Estimates only: a machine-learned model predicted what each named method would give, and no value below is a calculation or measurement. Some random noise has been added.

In the estimated r2SCAN description of one Cu atom in an interstitial position at the plane of contact between MoNi3 and Ge(111) (remark: an idealized interface), the dopant segregation energy (best interface site relative to the semiconductor interior, negative if the interface is preferred) is -1.7 eV.
At the estimated r2SCAN level, the dopant segregation energy for the B-on-Ge substitution at the interface that Ge(001) forms with Sb (arsenic type) (remark: an idealized interface) is -0.76 eV.
Estimated r2SCAN predicts the best-site segregation energy for Te on a host lattice site at the buried interface of Mo8P5-covered Ge(001) (remark: an idealized interface) to be about -2.5 eV.
For the RuO2/Si(110) interface with substitutional S on the Si site (remark: an idealized interface), we find the estimated r2SCAN dopant segregation energy (positive if the dopant prefers the semiconductor interior to every interface site) to be -2.5 eV.
In the estimated r2SCAN description of an extra Ti atom between lattice sites in the interfacial region of ZrGe2/Si(001) (remark: an idealized interface), the best-site segregation energy is about -1.3 eV.
According to estimated r2SCAN, the segregation energy per dopant atom for an extra Ta atom between lattice sites at the buried interface of Sr-covered SiGe(001) (remark: an idealized interface) equals about -1.59 eV.
Estimated interfacial segregation energy (energy at the preferred interface site, taking the semiconductor interior as zero) for PdIn (CsCl type) on Ge(001) with Ga on a host lattice site at the interface (remark: an idealized interface) (estimated r2SCAN): -0.7 eV.
Estimated r2SCAN | Sb on the Ge sublattice at the LaGe (relaxed from COD 7222537)/Ge(110) interface (remark: an idealized interface) | segregation energy per atom (most stable interface position minus a position inside the semiconductor) | -1.20 eV
According to estimated r2SCAN, the interfacial segregation energy (energy at the preferred interface site, taking the semiconductor interior as zero) for the As-on-Si substitution at the buried interface of Ti3Rh5 (relaxed from COD 1523696)-covered Si(111) (remark: an idealized interface) equals about -0.9 eV.
Estimated r2SCAN solute segregation energy (energy with the dopant at its preferred interface site less that with it in the semiconductor) for an interstitial Al atom at the junction of NiGa (CsCl type) and Si(001) (remark: an idealized interface): about -2.5 eV.
The estimated r2SCAN data give the minimum segregation energy (interface minus semiconductor interior, at the most favourable site) for an interface between amorphous Sc0.9Hf0.1O1.55 and Si(001) containing Nb at an interstitial site (remark: an idealized interface; a learned potential made the glass) as -0.1 eV.
For the interfacial segregation energy (energy at the preferred interface site, taking the semiconductor interior as zero) of interstitial Ag at the interface that Si(110) forms with W (remark: an idealized interface), estimated r2SCAN yields about -1.7 eV.
System: B on a host lattice site at an interface site in the Sr/SiGe(001) stack (remark: an idealized interface); functional: estimated r2SCAN; interfacial dopant segregation energy: -0.4 eV.
For the H interstitial at the Al/SiGe(001) interface (remark: an idealized interface), the estimated r2SCAN segregation energy (minimum dopant energy over interface sites minus its energy within the semiconductor) is -0.8 eV.
For substitutional In on the Si site where CaAl2 meets Si(001) (remark: an idealized interface), estimated r2SCAN gives the segregation energy (final minus initial energy as the dopant leaves the semiconductor interior for the best interface site) as -1.8 eV.
The estimated r2SCAN functional places the best-site segregation energy for the amorphous Ta0.9Nb0.1O2.5/Si(001) heterointerface hosting one N atom in an interstitial position (remark: an idealized interface; a learned potential made the glass) at about -1.1 eV.
